Predictions of a model fitted to DFT (not simulated directly):

1. MgIn14Sn in Amm2: ML-r2SCAN minimum plasma energy ħω_p 6.81 eV
2. AgPd5Se in No. 25: ML-r2SCAN longitudinal speed of sound 4.23 km/s
3. Li2Mo3Te4 in No. 1: ML-r2SCAN cohesive energy 3.80 eV/atom
4. ZnSnIr4Pt2N3 in No. 47: ML-r2SCAN largest principal value of ωp 5.58 eV
5. Sr6Au5As in No. 71: ML-r2SCAN (remark: probably metallic, and in good metals electrons carry most of the heat) amorphous limit of the lattice thermal conductivity 0.379 W/(m·K)
6. In0.75Ga0.25As0.75Sb0.25–Mg0.3125Hg0.6875S heterointerface on InAs(001): ML-HSE06+SOC predicted band gap Eg of In0.75Ga0.25As0.75Sb0.25 0.140 eV
7. HfCr2Ca in No. 22: ML-r2SCAN binding energy per atom relative to free atoms (SOC included) 3.63 eV/atom
8. Tb2Rh2Ge in No. 167: ML-r2SCAN density of states at the Fermi level 0.66 per eV per atom